Estimates for ideal, clean interfaces

[ML-r²SCAN+rVV10] Pm-3m ZrIr3(111) grown on P63/mmc Ti2GaC(0001): work of separation = 5.52 J/m²
[ML-r²SCAN+rVV10] Bi(0001) on ThO2(110) (fluorite structure) (remark: this method failed a lab check: a work of adhesion's change between two substrates): work of separation = 0.52 J/m²
[ML-r²SCAN+rVV10] F-43m NiMnSb(110) grown on Fm-3m Cu(100): work of separation = 2.45 J/m²
[ML-r²SCAN+rVV10] Fm-3m ScB12(110) grown on R-3 BiI3(01-12) (remark: this method failed a lab check: work of separation): work of separation = 1.18 J/m²
[ML-r²SCAN+rVV10] P63/mmc Mg(10-10) grown on Pna21 ZnGeN2(100) (remark: this method failed a lab check: work of separation): work of separation = 2.33 J/m²
[ML-r²SCAN+rVV10] I4/mcm Ir3Si(110) grown on P63/mmc Zn(10-10): work of separation = 4.06 J/m²
[ML-r²SCAN+rVV10] Fd-3m HfW2(100) grown on F-43m GaN(110) (remark: this method failed a lab check: work of separation): work of separation = 3.42 J/m²
[ML-r²SCAN+rVV10] P-3m1 TiTe2(0001) grown on Fm-3m Al(111): work of separation = 0.61 J/m²
[ML-r²SCAN+rVV10] P-3m1 MgBe2N2(10-11) grown on Fm-3m MgO(100): work of separation = 1.71 J/m²
[ML-r²SCAN+rVV10] C40-type VSi2(0001)/Pt(111) interface (remark: this method has passed no lab check, and failed one on pairs that react): work of separation = 4.76 J/m²
[ML-r²SCAN+rVV10] Fm-3m Ir(110) on I4/mcm TlInSe2(100) (remark: this method failed a lab check: work of separation): work of separation = 1.84 J/m²
[ML-r²SCAN+rVV10] P63/mmc Ti2AlN(0001) grown on Pm-3m ScPd3(111): work of separation = 4.21 J/m²
[ML-r²SCAN+rVV10] Cmcm CaAg(010) on P-3m1 SrMg2Sb2(0001) (remark: this method failed a lab check: work of separation): work of separation = 1.03 J/m²
[ML-r²SCAN+rVV10] P4/mmm CoPt(101) grown on R-3c ScBO3(10-11) (remark: this method failed a lab check: work of separation): work of separation = 0.61 J/m²
[ML-r²SCAN+rVV10] Im-3m Ta(110) grown on I4/mcm Hf2Ge(211): work of separation = 4.4 J/m²
[ML-r²SCAN+rVV10] Pm-3m FeRh(100) grown on Pnnm CaBr2(100) (remark: this method failed a lab check: work of separation): work of separation = 0.52 J/m²
[ML-r²SCAN+rVV10] I4/mcm CuAl2(101) grown on I4/mmm NbPd3(101): work of separation = 3.95 J/m²
[ML-r²SCAN+rVV10] Fm-3m TiN(100) grown on P2/c MgWO4(010) (remark: this method failed a lab check: work of separation): work of separation = 0.82 J/m²
[ML-r²SCAN+rVV10] Pm-3m YbHg(100) on Fm-3m RbCl(110) (remark: this method failed a lab check: work of separation): work of separation = 0.41 J/m²
[ML-r²SCAN+rVV10] I4/mmm SrGa4(103) grown on Pm-3m AuZn(110): work of separation = 1.73 J/m²
[ML-r²SCAN+rVV10] Cmcm NbB(010) grown on Pm-3m ScAl3(110): work of separation = 3.61 J/m²
[ML-r²SCAN+rVV10] P63/mmc Tm(0001) grown on R-3 La4Ti3O12(01-12) (remark: this method failed a lab check: work of separation): work of separation = 2.16 J/m²
[ML-r²SCAN+rVV10] CrB-type TaB(111)/Ag(001) interface (remark: this method has passed no lab check, and failed one on pairs that react): work of separation = 2.71 J/m²
[ML-r²SCAN+rVV10] P63/mmc Ti2InN(0001) grown on P63/mmc LiO(0001) (remark: this method failed a lab check: work of separation): work of separation = 11.14 J/m²